Machine-learning estimates, not calculations

RuAl2(101) (Fddd) covered by ruthenium(10-10) (P63/mmc); estimated r2SCAN+rVV10 (remark: this method failed a lab check: work of separation); work of separation 4.5 J/m²
InGa3N4(010) (Cm) [wurtzite (11-20)] covered by tantalum(110) (Im-3m); estimated r2SCAN+rVV10 (remark: this method failed a lab check: work of separation); work of separation 3.52 J/m²
strontium molybdate (001) (I41/a) covered by dimolybdenum boride (001) (I4/mcm); estimated r2SCAN+rVV10 (remark: this method failed a lab check: work of separation); work of separation 1.75 J/m²
boron nitride (100) (F-43m) covered by dysprosium(10-10) (P63/mmc); estimated r2SCAN+rVV10 (remark: this method failed a lab check: work of separation); work of separation 4.06 J/m²
thallium(0001) in contact with vanadium disilicide (0001); estimated r2SCAN+rVV10 (remark: this method has passed no lab check, and failed one on pairs that react); work of separation 1.37 J/m²
Y2BiO2(103) (I4/mmm) covered by titanium nitride (100) (Fm-3m); estimated r2SCAN+rVV10; work of separation 1.11 J/m²
Rh(001) on Ti2N(101) (anti-rutile structure); estimated r2SCAN+rVV10 (remark: this method has passed no lab check, and failed one on pairs that react); work of separation 4.56 J/m²
SmRh(110) (Pm-3m) covered by LiPd(0001) (P-6m2); estimated r2SCAN+rVV10; work of separation 2.85 J/m²
scandium diboride (0001) (P6/mmm) covered by Ti8C5(0001) (R-3m); estimated r2SCAN+rVV10; work of separation 8.41 J/m²
rubidium hexachlorotellurate (111) (Fm-3m) covered by Co2Al9(101) (P21/c); estimated r2SCAN+rVV10 (remark: this method failed a lab check: work of separation); work of separation 0.95 J/m²
R-3m PtCoO2(01-12) on P6/mmm BaAg5(10-10); estimated r2SCAN+rVV10; work of separation 1.88 J/m²
dicalcium silicate (010) (Pnma) covered by RbNdS2(10-14) (R-3m); estimated r2SCAN+rVV10; work of separation 0.86 J/m²
zinc metagermanate (0001) (R-3) covered by tungsten diselenide (0001) (P63/mmc); estimated r2SCAN+rVV10; work of separation 0.49 J/m²
iron trigallide (111) (P42/mnm) covered by TiRu(111) (Pm-3m); estimated r2SCAN+rVV10 (remark: this method failed a lab check: work of separation); work of separation 4.24 J/m²
RbLaO2(10-14) (R-3m) covered by sodium fluoride (100) (Fm-3m); estimated r2SCAN+rVV10; work of separation 0.42 J/m²
cesium zirconium chloride (110) (Fm-3m) covered by Pd7Se4(010) (P21212); estimated r2SCAN+rVV10 (remark: this method failed a lab check: work of separation); work of separation 0.36 J/m²